To the reader: each result here is what a machine-learned model estimates the named functional would give, not a calculation or measurement. Some random noise has been added.

Modelling interstitial N taken up by the N monovacancy in wurtzite GaN with ML-estimated HSE06, one finds that the pair binding energy (neutral charge states, negative if unbound) is 6.8 eV.
In this work, the dopant segregation energy (best interface site relative to the semiconductor interior, negative if the interface is preferred) for substitutional As at the interface that Ge(001) forms with Cr (remark: an idealized interface) at the ML-estimated r2SCAN level is -1.3 eV.
For the Na_i defect at the plane of contact between Zr6FeAl2 and Si(001) (remark: an idealized interface), the ML-estimated r2SCAN segregation energy (energy change on moving the dopant from inside the semiconductor to its most stable interface site) is -0.87 eV.
For a system consisting of interstitial vanadium paired with B substituting for W at nearest-neighbour distance in bulk 2H-WSe2 (remark: all defects neutral), the ML-estimated HSE06 binding energy is 4.2 eV.
In ML-estimated r2SCAN+rVV10, the relaxed interfacial work of separation associated with rock salt-type ZrN(110) coated with Cu(111), with N at 0.55 monolayer coverage at the boundary (remark: this method has passed no lab check, and failed one on pairs that react) is 3.04 J/m².
In the ML-estimated r2SCAN description of substitutional As on the Ge site at the interface of Ni2P (relaxed from COD 1537576) on Ge(001) (remark: an idealized interface), the bulk-to-interface transfer energy (dopant energy at the best interface site minus that in the semiconductor) is -1.1 eV.
What does ML-estimated r2SCAN+rVV10 give for the work of separation after relaxation of the Pt(111)/α-cristobalite-type SiO2(001) boundary decorated with C at 3.5 atoms per nm² (remark: this method failed a lab check: a work of adhesion's change between two substrates)? about 1.88 J/m².
The solute segregation energy (energy with the dopant at its preferred interface site less that with it in the semiconductor) obtained with ML-estimated r2SCAN for Pt2Ge on Si(111) with interstitial Hf at the interface (remark: an idealized interface) is about -2.68 eV.
Q: What is the ML-estimated HSE06 pairwise binding energy for α-Al2O3 with Ca occupying one Al site sitting right next to H on the O sublattice (remark: all defects neutral)? A: 1.70 eV.
The separation energy per unit area (after relaxation, impurity kept on the side that minimizes the energy) obtained with ML-estimated r2SCAN for the Mo(110)-on-LaAlO3(10-14) (rhombohedral perovskite structure) interface carrying 6.2 atoms of H per square nanometre (remark: not checked against measurements) is about 1.01 J/m2.
ML-estimated HSE06 | Fe at an interstitial site and a vacant lattice site in adjacent positions in the Ge lattice | neutral-pair binding energy (positive when the pair is more stable than its separate neutral parts) | about 3.0 eV
ML-estimated HSE06 predicts the interstitial detachment energy (cost of moving the added interstitial far from the cluster, all species neutral) for an interstitial Cl atom added to a dopant-vacancy complex of composition Al4V in Ge (Fd-3m) to be about 4.6 eV.
Method: ML-estimated HSE06; property: pair binding strength (energy by which the neutral pair lies below its separate neutral constituents); structure: a complex of the F interstitial and an interstitial N atom at nearest-neighbour separation in zinc-blende BAs; value: 2.6 eV.
Next is Ge (Fd-3m) containing a substitutional Ca atom and H at an interstitial site as nearest neighbours, where ML-estimated HSE06 puts the pair binding energy (energy of the isolated neutral defects minus that of the neutral pair) at about 2.1 eV.
Estimated association energy (energy released on pairing, with all species neutral) for an extra Au atom between lattice sites paired with Ru substituting for Si at nearest-neighbour distance in Si (Fd-3m) (ML-estimated HSE06): 2.1 eV.
The entry for Cl occupying one O site adjacent to vanadium occupying one Zn site in wurtzite ZnO records the ML-estimated HSE06 binding energy (cost of moving the two defects far apart, all species neutral) as -0.6 eV.
